Estimated by a model fitted to DFT

formula  method  remark  work of separation [J/m²]
I4/mmm Tb2O2Te(102) with an I4/mmm NbGa3(001) overlayer  ML-r2SCAN+rVV10  this method failed a lab check: work of separation  1.3
I-42d AgInSe2(110) with a P-31m Ta2N(11-2-1) overlayer  ML-r2SCAN+rVV10  this method failed a lab check: work of separation  2.1